# Approximate values from a learned model

KPtVO4 (P4_2/mnm), temperature: 300 K; ML-r2SCAN+rVV10; lattice thermal conductivity without isotope scattering 2.75 W/(m K)
amorphous Ac58Si42 oxynitride with 30% N; an ML model of a learned potential; density 5.10 g/cm3
Cs2SiTe3 (C2/m); ML-r2SCAN meta-GGA; effective mass (holes) 1.72 m_0
Sr2YTl3O8 (P4/mmm); ML-r2SCAN+U and HSE06; electronic dielectric constant 4.57
Ca4Bi2O (I4mm), La_Ca; ML-r2SCAN+rVV10 with HSE06 band edges (remark: further charges may be stable); donor level (+/0) above E_v 1.35 eV
Fm-3m LaSb(100) on I41/a CaMoO4(001); ML-r2SCAN+rVV10 with HSE06 band edges (remark: this method failed a lab check); n-type barrier height 0.42 eV
Ag(111) on a MoC(10−11) (tungsten carbide type) substrate; ML-r2SCAN+rVV10 (remark: this method failed a lab check); separation work 2.33 J/m²
La4FeCo3Ni4Sn4O24 (Pc); ML-r2SCAN+U; average electron effective mass 11.7 m_0
trigonal Ti2O(0001)/cubic CaF2(111); ML-r2SCAN+rVV10 (remark: this method failed a lab check); ideal work of separation (W_sep) 0.93 J/m²
interface between crystalline MoTaN2 and amorphous ZrO2, with 7 interfacial O atoms per nm²; ML-r2SCAN meta-GGA (remark: a learned potential made the glass); work of separation with slabs frozen at the interface geometry 4.22 J/m²
RbTiF5 (Pnma); ML-r2SCAN+rVV10; estimated band gap 4.94 eV
CrAlO3 (Cmcm); ML-PBEsol+U (remark: without LO-TO splitting); top zone-centre optical mode 820 cm-1
CaYPS (R3m), (11-20) surface plane; ML-r2SCAN meta-GGA; surface energy per unit area 1.10 J/m²
Mg2Pd (I4/mmm); ML-r2SCAN meta-GGA; E_form -0.49 eV atom⁻¹
P21/m V2O5(001) on I-42d CuInS2(110); ML-r2SCAN+rVV10 with HSE06 band edges; VBO (V2O5 relative to CuInS2) -1.98 eV
Al in Ir at 750 K; ML-r2SCAN meta-GGA; Gibbs energy of GB segregation -0.23 eV